Surrogate-model predictions

crystal; functional; remark; interfacial work of separation [J/m2]
F-43m BN(110) on R-3c IrF3(01-12); ML-estimated r²SCAN+rVV10; -; 1.54
Pm-3m Fe4N(100) on Pnma YScO3(100); ML-estimated r²SCAN+rVV10; this method failed a lab check: work of separation; 2.15
Nb5Si3 (110)/Rb2Se (111) interface; ML-estimated r²SCAN+rVV10; this method failed a lab check: work of separation; 0.76
corundum-structured Al2O3 (11−20) with a Pt3Sn (111) overlayer; ML-estimated r²SCAN+rVV10; this method failed a lab check: a work of adhesion's change between two substrates; 0.91
CaSO4 (010)/PbSe (100) interface; ML-estimated r²SCAN+rVV10; -; 0.27
CuAu3 (100)/VN (100) interface; ML-estimated r²SCAN+rVV10; -; 1.88
F-43m CdTe(111)B on R-3m RbHoO2(0001); ML-estimated r²SCAN+rVV10; -; 0.44
Fm-3m Rh(111) on Pm-3m LaPd3(111); ML-estimated r²SCAN+rVV10; -; 3.44